Rough figures, taken from calculations and perturbed at random.

In the case of the Pd(110)–1L-PtSe2 interface, the unrelaxed W_sep from approximate r2SCAN+rVV10 is about 1.81 J m-2.
The short answer is that the approximate r2SCAN segregation energy at the most favourable site for Ba in hcp Co at 600 K is about -1.20 eV.
The approximate HSE06 + spin-orbit coupling result for the CBM of AlAs0.0625Sb0.9375 relative to InAs0.8125P0.1875 of the InAs1−xPx (x = 0.1875)/AlAs1−xSbx (x = 0.9375) interface, coherently strained to (001)-oriented GaSb is about 1.24 eV.
Note that the approximate HSE06 complex binding energy for Mg_In[-] + Ti_In[+] → (Mg_In–Ti_In)[0] (positive = bound) for the complex formed by In-site Mg and In-site Ti in bixbyite In2O3 is about 0.52 eV.
